Estimates, from a fitted model

For each compound: ML-estimated band-gap energy [electron-volts]; ML-estimated atomic volume Ω [Å³]; ML-estimated bulk modulus B [GPa]; ML-estimated tensile modulus [GPa]
silver indium lead oxide (AgIn$_{0.97}$Pb$_{0.03}$O$_2$) 2.7 14.6 131 90
barium tantalum nitride (Ba$_5$TaN$_5$) 1.5 22 58 60
V$_3$Ba$_5$BrO$_{12}$ 3.5 17.9 60 71
Cs2Sn3Te4 1.0 40 16.0 24.0
SrBa$_{13}$Fe$_3$Rh$_3$O$_{23}$ 1.5 16.3 99 113
gadolinium zinc gallium sulfide (Gd$_3$ZnGaS$_7$) 2.9 21 70 84
silver potassium molybdenum oxide (Ag$_{1.9}$K$_{0.1}$MoO$_4$) 3.3 14.6 68 30.7
SrNi(PO4)2 2.3 12.0 71 114
Cr$_2$SO$_6$ 3.0 11.1 103 161
Na$_4$Hg(AlSe$_3$)$_2$ 2.5 26 27.3 29.6
Ge$_{0.95}$Sn$_{0.05}$O$_2$ 4.5 11.3 109 168
Sb2Se0.9S2.1 (Pnma) 1.4 25 28.4 38.3
Cs$_2$TiF$_{0.24}$Cl$_{5.76}$ 2.5 30 12.1 17.1
Cu$_{0.9}$Ag$_{1.1}$ZnSnSe$_4$ 1.0 25 54 55
mercury gallium telluride (HgGa$_2$Te$_4$) 1.3 31 32.2 46.5
InHgGeS4 2.5 24 35.9 44.8
YbNb0.5Ta0.5O4 4.6 11.9 174 208
Rb2Sn0.9Ga0.1Br5.99 2.6 34 12.4 15.6
bismuth manganese oxide (Bi$_2$Mn$_2$O$_7$) 1.1 11.9 127 174
BeSiAs$_2$ 1.7 18.7 87 142
Sr$_{0.97}$H$_{0.03}$PbO$_3$ 1.8 14.5 125 129
Li$_2$P$_{0.7}$Ba$_{0.3}$Se$_3$ (P321, no. 150) 2.4 23 30.6 36.2
Li6ZrBe0.5Mg0.5F12 9.0 10.2 56 83
barium magnesium tantalum sulfide (Ba$_3$MgTa$_2$S$_9$) 1.6 24 61 79